Estimates for ideal, clean interfaces

Task: estimate the ML-estimated r2SCAN+rVV10 result for the rhodium(111)–TaN-ended ε-Fe2N-structured ditantalum nitride (10−11) interface (remark: this method has passed no lab check, and failed one on pairs that react).
Answer: work of interfacial separation per unit area 4 J/m2

Q: What does ML-estimated r2SCAN+rVV10 give for a ruthenium(0001) (P63/mmc)/zinc tin phosphide (110) (I-42d) stack (remark: this method failed a lab check: work of separation)?
A: The interface separation energy is 2.8 J/m2.

Task: estimate the ML-estimated r2SCAN+rVV10 result for a calcium zirconate (001) (Pnma)/copper gallium diselenide (110) (I-42d) stack.
Answer: interface separation energy 1 J/m2

Q: What does ML-estimated r2SCAN+rVV10 give for a TiIr3(110) (Pm-3m)/titanium diantimonide (112) (I4/mcm) stack?
A: The interface separation energy is 3.9 J/m2.

Q: What does ML-estimated r2SCAN+rVV10 give for a Zr3Al3C5(0001) (P63/mmc)/silicon(111) (Fd-3m) stack (remark: this method failed a lab check: work of separation)?
A: The interface separation energy is 2.8 J/m2.

Task: estimate the ML-estimated r2SCAN+rVV10 result for a FeNi3(100) (Pm-3m)/vanadium(110) (Im-3m) stack.
Answer: interface separation energy 6.4 J/m2

Task: estimate the ML-estimated r2SCAN+rVV10 result for a TiTc(100) (Pm-3m)/zirconium monosilicide (010) (Cmcm) stack.
Answer: interface separation energy 4.6 J/m2

Q: What does ML-estimated r2SCAN+rVV10 give for the platinum(111)–rock salt-structured lithium fluoride (001) interface (remark: this method failed a lab check: a work of adhesion's change between two substrates)?
A: The work of interfacial separation per unit area is 0.5 J/m2.

Q: What does ML-estimated r2SCAN+rVV10 give for Fm-3m PbTe(100) on Fm-3m AgBr(100)?
A: The interface separation energy is 0.5 J/m2.

Q: What does ML-estimated r2SCAN+rVV10 give for a rubidium iodate (11-20) (R3m)/CaZnF4(112) (I41/a) stack?
A: The interface separation energy is 0.7 J/m2.

Q: What does ML-estimated r2SCAN+rVV10 give for a rhenium(0001) (P63/mmc)/tantalum nitride (10-10) (P-6m2) stack?
A: The interface separation energy is 3.3 J/m2.

Task: estimate the ML-estimated r2SCAN+rVV10 result for a lanthanum bismuthide (100) (Fm-3m)/zinc metasilicate (110) (C2/c) stack (remark: this method failed a lab check: work of separation).
Answer: interface separation energy 1.1 J/m2